A fitted model's guesses (not first-principles results).

Calculations on Y6MnSi2S14 (P3) (temp. 300 K) with ML-r²SCAN yield a κL (isotopically pure) of 1.89 W m-1 K-1.
Calculations on FeGe on Si(001), with segregated In with ML-r²SCAN with HSE06 band edges (remark: this method failed a lab check) yield an n-type barrier height of 0.50 eV.
Calculations on the (0001) face of Y6NiBi2 (P-62m) with ML-r²SCAN yield a surface energy of 1.04 J m⁻².
With ML-HSE06 on a learned potential's paths, we obtain for vacancy-mediated S self-diffusion in MnGeS3 (R-3) (ion charge: -2, path: the easiest) a diffusion barrier of 0.89 eV.